# Surrogate-model predictions (not calculations)

ML-r²SCAN+rVV10 run on Zn19O24 (#148) finished: estimated VBM–CBM gap = 0.00 eV
ML-r²SCAN run on ScPd on BP(001) finished: interface energy = 0.45 J m-2
ML-HSE06 run on Sn2GeS4 (001) surface (#62), from the bulk band edges finished: IP = 5.58 eV
ML-r²SCAN run on NaSc2O3 (#14) finished: electron-phonon resistivity at 300 K = 35.7 μΩ-cm
ML-r²SCAN+rVV10 run on a-(Nb2O5)0.62(Li2O)0.38 (remark: a learned potential made the glass) finished: ΔEf = -2.76 eV atom⁻¹
ML-r²SCAN+rVV10 run on bilayer HfNBr (space group 59) (remark: this method failed a lab check) finished: work of separation W_sep = 0.254 J m-2
ML-r²SCAN run on antiperovskite Fe3CuN finished: formation energy per atom = 0.00 eV atom⁻¹
ML-r²SCAN run on Fe2AgTeSeCl (#31), temperature: 300 K finished: isotopically pure κph = 0.73 W m-1 K-1